Rough figures, taken from calculations and perturbed at random

approximate HSE06 run on bulk 2H-WS2, complex of substitutional rhenium on the tungsten sublattice and a missing tungsten atom (remark: Re_W–v_W(-3) may not be converged; the donor level of Re_W is probably too deep; v_W(-3) may not be converged) finished: association energy for Re_W(0) + v_W(-3) → Re_W–v_W(-3) = 1.07 eV
approximate HSE06 run on InGaZnO4 in P2/m, H_i-H_i pair, an ordered alloy finished: E_B (neutral) = -0.05 eV
approximate HSE06 run on α-Al2O3, complex of N at an O site and a H_i interstitial finished: binding energy (positive if they attract) (N_O(-1) + H_i(+1) → N_O–H_i(0)) = 2.37 eV
approximate HSE06 run on monoclinic HfO2, single Cu interstitial immediately neighbouring a single Ca atom replacing Hf finished: binding energy (positive if they attract) (Ca_Hf(-2) + Cu_i(+2) → Ca_Hf–Cu_i(0)) = 1.31 eV
approximate HSE06 run on diamond-cubic Ge in Fd-3m, Bi on Ge's site next to Si on Ge's site finished: binding energy (positive if they attract) (Bi_Ge(+1) + Si_Ge(0) → Bi_Ge–Si_Ge(+1)) = 0.25 eV
approximate HSE06 run on wurtzite GaN, Mn_Ga-Zn_Ga pair finished: binding energy (Fermi level at the valence band's top) = 1.07 eV
approximate HSE06 run on zinc-blende GaP, nearest-neighbor pair of a Te atom occupying a P site and S replacing a P atom (remark: the host may rearrange around S_P–Te_P(0)) finished: fixed-charge binding energy (q = 0) = 0.42 eV
approximate HSE06 run on 2H-MoS2 in P63/mmc, vacant Mo site beside Nb at a Mo site (remark: Nb_Mo–v_Mo(-3) may not be converged; v_Mo(-3) may not be converged) finished: complex binding energy with E_F at the conduction band's bottom = -0.38 eV
approximate HSE06 run on zircon (ZrSiO4), P_Si substitutional defect and a single O vacancy on neighbouring sites finished: binding energy with the Fermi level at the valence band's top = -0.78 eV
approximate HSE06 run on wurtzite ZnO in P63mc, complex of a N_O substitution and S at an O site (remark: N_O–S_O can rearrange into a lower defect) finished: binding energy of the 0 complex = 0.44 eV
approximate HSE06 run on zinc-blende GaAs, O_As-Zn_Ga pair finished: E_B (neutral) = 1.77 eV
approximate HSE06 run on rutile SnO2, In-on-Sn substitution in the first coordination shell of one F atom in place of a host O atom finished: binding energy when E_F lies at mid-gap = 1.15 eV
approximate HSE06 run on diamond cubic Si in Fd-3m, 1NN complex of Au at a site normally held by Si with one C atom in an interstitial position (remark: Au_Si–C_i(-1) can rearrange into a lower defect; Au_Si–C_i can rearrange into a lower defect) finished: binding energy (positive if they attract) (Au_Si(-1) + C_i(0) → Au_Si–C_i(-1)) = 1.42 eV
approximate HSE06 run on wurtzite AlN in P63mc, complex of oxygen replacing a nitrogen atom and a nitrogen atom at an interstitial site (remark: O_N–N_i(+2) is lower with its parts further apart; the host may rearrange around O_N–N_i(+2)) finished: binding energy of the pair in charge state +2 = -1.34 eV
approximate HSE06 run on cubic Y2O3, Al replacing an Y atom next to a H atom at an interstitial site finished: binding energy (positive if they attract) (Fermi level at mid-gap) = 0.76 eV
approximate HSE06 run on 4H-SiC, complex of the Mg_Si substitutional defect and the Be_Si substitutional defect at nearest-neighbour separation finished: complex binding energy for total charge -3 = -0.44 eV
approximate HSE06 run on zinc-blende CdTe, Te vacancy beside a vacancy on the Te site finished: binding energy for all-neutral constituents = 0.19 eV
approximate HSE06 run on baddeleyite (ZrO2), 1NN complex of Si occupying one Zr site with a vacancy on the O sublattice finished: neutral binding energy = 1.16 eV
approximate HSE06 run on diamond (C), Al_C substitutional defect as a nearest neighbour of the C interstitial (remark: Al_C–C_i(+2) has rearranged away from the named sites) finished: energy lowering upon pairing, Al_C(+1) + C_i(+1) → Al_C–C_i(+2) = 4.55 eV
approximate HSE06 run on HfZrO4 in Pc, Ta_Hf substitutional defect with a single Al atom replacing Zr as its nearest neighbour, an ordered alloy (remark: some electrons of Al_Zr–Ta_Hf(-5) may be the host's own; Al_Zr–Ta_Hf(-5) may not be converged; some electrons of Ta_Hf(-4) may be the host's own) finished: binding energy when E_F lies at the conduction band's bottom = -0.01 eV
approximate HSE06 run on cuprite (Cu2O), complex of Cl on the O site and a H atom at an interstitial site finished: Fermi-level-dependent binding energy at the valence band's top = 0.31 eV
approximate HSE06 run on alpha-quartz SiO2 in P3221, Zr on Si's site next to interstitial Na (remark: the host may rearrange around Zr_Si–Na_i(-1); the host may rearrange around Na_i(-1)) finished: binding energy associated with Zr_Si(0) + Na_i(-1) → Zr_Si–Na_i(-1) = 1.09 eV
approximate HSE06 run on MgO in Fm-3m, F in place of one O atom next to a missing Mg atom finished: complex binding energy for total charge -1 = 0.89 eV
approximate HSE06 run on bixbyite In2O3, W_In substitution paired with a H interstitial finished: binding energy associated with W_In(+3) + H_i(+1) + e⁻ → W_In–H_i(+3) = -0.17 eV